Surrogate-model predictions

| compound | method | remark | W$_{sep}$ [J/m²] |
|---|---|---|---|
| cubic HoTl (111) with a hexagonal niobium gallium carbide (0001) overlayer | ML-estimated r²SCAN+rVV10 | - | 3.22 |
| P-AuBr (001) with a sulvanite-type copper tantalum telluride (100) overlayer | ML-estimated r²SCAN+rVV10 | - | 0.45 |
| tetragonal barium calcium tungstate (101) with a hexagonal hafnium (0001) overlayer | ML-estimated r²SCAN+rVV10 | this method failed a lab check: work of separation | 1.62 |
| titanium disilicide (111) (Fddd) with a hexagonal Pd$_2$Ge (10$\bar{1}$0) overlayer | ML-estimated r²SCAN+rVV10 | - | 2.72 |